Machine-learning estimates, not calculations

{"formula": "α-Al2O3", "sg": "R-3c", "case": "interstitial Na atom adjacent to C on the O sublattice", "xc": "ML-HSE06", "binding energy for E_F pinned at the valence band's top [eV]": -1.94}
{"formula": "4H-SiC", "case": "first-neighbour pair formed by one P atom in place of a host Si atom and a vacant C site", "xc": "ML-predicted HSE06", "binding energy (positive if they attract) (Fermi level at the valence band's top) [eV]": -0.62}
{"formula": "monoclinic HfO2", "case": "complex of N at an O site and Se replacing an O atom", "xc": "estimated HSE06", "binding energy for N_O(-1) + Se_O(0) → N_O–Se_O(-1) [eV]": 0.14}
{"formula": "wurtzite GaN", "case": "substitutional As on the N site as a nearest neighbour of Na occupying one Ga site", "xc": "ML-HSE06", "binding energy (positive if they attract) (As_N(+1) + Na_Ga(0) → As_N–Na_Ga(+1)) [eV]": 1.99}